A fitted model's guesses for real and hypothetical materials (not simulated directly):

ML-r2SCAN+rVV10 with HSE06 band edges run on β-SiB3(010) with a tetragonal Ta2B(001) overlayer (remark: this method failed a lab check) finished: n-SBH = 0.82 eV
ML-r2SCAN run on (160) Zr3HfC2 surface [Pmn2_1, orthorhombic] finished: work function φ = 3.46 eV